Compound; Symmetry; System; Theory; Remark; Result
K0.5Na0.5NbO3/SrHf0.5Ge0.5O3 on K0.5Na0.5NbO3(001); -; -; an ML model of a dielectric-dependent hybrid+SOC; this method failed a lab check; valence band offset Ev(K0.5Na0.5NbO3) − Ev(SrHf0.5Ge0.5O3) 0.41 eV
CuTa4S8; P6/m; -; ML-r2SCAN, quasi-harmonic to first order; -; average linear CTE at room temperature (r2SCAN) 11.5 ppm/°C
ZnSe; P63mc; Se vacancy; ML-DD-RSH-CAM; further charges may be stable; (0/−1) charge transition level above the VBM 2.86 eV
tetragonal Eu3Ga3Si6Ir2Rh; I4mm; -; ML-r²SCAN; -; estimated bandgap energy 0.00 eV
monoclinic Mg2Ti3Cu2O10; C2; magnesium diffusion via vacancies, ion charge: 2, path: the easiest; ML-HSE06 on a learned potential's paths; -; migration barrier Em 0.81 eV
monoclinic K3SiTe3; C2/m; -; ML-r2SCAN+rVV10; -; estimated bandgap energy 2.19 eV
triclinic C7H5ON(010) slab; P-1; -; ML-r²SCAN; -; E_vac − E_VBM 5.42 eV
orthorhombic WMoC2; Pmm2; neutral carbon vacancy, C-rich; ML-r²SCAN; -; formation energy E_f 2.53 eV